triclinic RuZnScBaO6 (No. 2) by ML-r2SCAN → B0 137 GPa
orthorhombic Sc5Ge2Bi2 (No. 64) by ML-r2SCAN → B0 74 GPa